Properties predicted by machine learning for known or invented materials (not simulated directly):

Ba2Ta6O15(SeO3)2 (C2/m), (001) surface, from the bulk band edges
functional: ML-DFT-r2SCAN
ionization potential: 6.18 eV

Sr2GeAs2 (P21/c), (11-1) surface plane, from the bulk band edges
functional: ML-r2SCAN+rVV10
ionization potential: 3.45 eV